Task: estimate the ML-DFT-r2SCAN result for Ge2MgN(11-22) [P6_3/mmc].
Answer: surface energy per unit area 0.77 J/m²

Q: What does ML-DFT-r2SCAN give for Cu7Ge3BTeSe4 [Cmcm]?
A: The G is 28.8 GPa.

Task: estimate the ML-DFT-r2SCAN result for Zn/Mn site exchange in MnZn3 [Pm-3m] (charge: 0).
Answer: energy cost of swapping two nearby atoms 0.50 eV

Q: What does ML-r2SCAN+rVV10 give for RbAgHfS3 [P2_1/m]?
A: The G is 20.9 GPa.